Machine-learning estimates, not calculations

estimated r²SCAN+rVV10 run on Mg2Ge(111) (Fm-3m)/KBrO3(11-20) (R3m) junction finished: work of separation per unit area = 0.91 J/m2
estimated r²SCAN+rVV10 run on P213 RhSi(100) on P213 OsSi(100) (remark: this method failed a lab check: work of separation) finished: work of separation per unit area = 4.11 J/m2
estimated r²SCAN+rVV10 run on Sr3V2O8(0001) (R-3m)/SrCu2O2(100) (I4_1/amd) junction finished: work of separation per unit area = 1.13 J/m2
estimated r²SCAN+rVV10 run on Pm-3m YMg(111) on Fm-3m Rh(111) finished: work of separation per unit area = 3.9 J/m2